In place of calculations or measurements, all entries below give a machine-learned model's estimate of what the named method would yield. Some random noise has been added.

In the case of substitutional Ag on the Sn site next to substitutional Bi on the O site ($\mathrm{Ag_{Sn}}$–$\mathrm{Bi_{O}}$) in cassiterite (tin dioxide), the association energy (neutral pair from neutral constituents, positive = bound) from estimated HSE06 is 5.0 eV.
If you need the binding energy of the complex (neutral pair from neutral constituents, positive means attraction) for Bi on O's site next to C on O's site in monoclinic HfO2 (P21/c), estimated HSE06 gives about 2.0 eV.
Evaluating the E_b (neutral pair from neutral constituents, positive means attraction) for a pair made of a Zn interstitial and an O interstitial in CuAu-I ordered InGaAs2 (ordered alloy) with estimated HSE06 gives 1.2 eV.
For interstitial H next to interstitial S in zinc-blende GaSb (F-43m), the Eb for neutral pair from neutral constituents (> 0 is attractive) at the estimated HSE06 level of theory is about 0.8 eV.
Estimated HSE06 | a Pt–Fe defect pair (Pt(i)–Fe(i)) in corundum (Al2O3) | binding energy for neutral defects (isolated defects minus complex) | about 1.4 eV
In the estimated HSE06 description of the V_{In}-Bi_{In} complex in InP, the pair binding energy (energy cost of separating the pair) for neutral pair from neutral constituents is 1.4 eV.
The pairing energy (isolated neutral defects minus neutral pair, positive if bound) for a single S atom replacing Se adjacent to a single Cl adatom in monolayer MoSe2, according to estimated HSE06, is 0.37 eV.
What does estimated HSE06 give for the binding energy Eb (energy released on pairing) for neutral pair from neutral constituents of a hydrogen–phosphorus defect pair (HO–PO) in rutile GeO2? 0.37 eV.
As for an extra Pd atom on the monolayer next to one Mo atom adsorbed on the sheet in monolayer WSe2 (remark: all defects neutral), the pair binding energy with estimated HSE06 comes out at 2.94 eV.
The estimated HSE06 result for the binding energy (positive if they attract) (between neutral defects) of a nearest-neighbor Mg(Ga)–Cl(Sb) pair in GaSb-I is 2.21 eV.
Using estimated HSE06, we find that the binding energy (positive if they attract) (between neutral defects) for a Cl–S defect pair (Cl_i–S_i) in hexagonal La2O3 (P-3m1, #164) is about 0.79 eV.
In the case of Bi substituting for N adjacent to In substituting for B in c-boron nitride, the pair binding energy for neutral pair from neutral constituents (energy cost of separating the pair) from estimated HSE06 is -0.83 eV.
At the estimated HSE06 level, the binding energy of the complex for neutral pair from neutral constituents (> 0 is attractive) for a boron substitutional on zinc adjacent to ruthenium at an interstitial site in wurtzite zinc oxide (P6_3mc, No. 186) is 1.2 eV.
The estimated HSE06 number for the E_bind (neutral pair from neutral constituents, energy cost of separating the pair) of a bismuth–cobalt defect pair (Bi_In–Co_In) in zinc-blende indium monophosphide is 0.5 eV.
For reference, the estimated HSE06 pair binding energy for the first-neighbour pair formed by a single Mn atom replacing Mo and substitutional C on the Se site in monolayer MoSe2 (remark: all defects neutral) is about 1.1 eV.
